# Output of a DFT surrogate for known or invented materials (not first-principles results)

compound	space group	functional	shear modulus of elasticity [GPa]
K2Cu4O(SO4)4	P-42_1c	ML-r²SCAN+U	21.6
Dy3MgGa2Ni6	P2/m	ML-r2SCAN	48.5
AgZr2Pt2	I4/mmm	ML-PBEsol	55
TmPdP	Pnma	ML-r²SCAN+rVV10	72
NaLiAl3SbTe4	Amm2	ML-r²SCAN+rVV10	14.9
Ti5ON4	Immm	ML-r2SCAN	174
Y7Al10GaFe2Ir2	P3m1	ML-r2SCAN	62
RbSr5B3O10	C2/m	ML-r²SCAN+D4	40.5